Surrogate-model predictions

Q: What does estimated r²SCAN+rVV10 give for VRh₃ (110) (Pm3̄m) on a K₃OI (100) (Pm3̄m) substrate (remark: this method failed a lab check: work of separation)?
A: The work per unit area to separate the interface into two free surfaces is 2.05 J m-2.

Task: estimate the estimated r²SCAN+rVV10 result for ZrH₂ (101) (I4/mmm) on a ZrO₂ (100) (Pca2₁) substrate (remark: this method failed a lab check: work of separation).
Answer: work per unit area to separate the interface into two free surfaces 1.56 J m-2

Task: estimate the estimated r²SCAN+rVV10 result for MgB₂ (101̄1) (P6/mmm) on a Ni (100) (Fm3̄m) substrate.
Answer: work per unit area to separate the interface into two free surfaces 3.81 J m-2

Q: What does estimated r²SCAN+rVV10 give for La (111) on top of polar orthorhombic hafnia-type ZrO₂ (210) (remark: this method failed a lab check: a work of adhesion's change between two substrates)?
A: The reversible work per unit area to separate the interface into two free surfaces is 1.83 J m-2.

Task: estimate the estimated r²SCAN+rVV10 result for SrH₂ (100) (Pnma) on a RbLaO₂ (101̄4) (R3̄m) substrate.
Answer: work per unit area to separate the interface into two free surfaces 0.67 J m-2

Task: estimate the estimated r²SCAN+rVV10 result for P21/m TaSe3(001) on P63/mmc Mg(0001).
Answer: work per unit area to separate the interface into two free surfaces 0.97 J m-2

Q: What does estimated r²SCAN+rVV10 give for WC (112̄0) (P6̄m2) on an YPd₃ (100) (Pm3̄m) substrate?
A: The work per unit area to separate the interface into two free surfaces is 3.7 J m-2.

Q: What does estimated r²SCAN+rVV10 give for V₃S (100) (I4̄2m) on a NaF (100) (Fm3̄m) substrate (remark: this method failed a lab check: work of separation)?
A: The work per unit area to separate the interface into two free surfaces is 0.92 J m-2.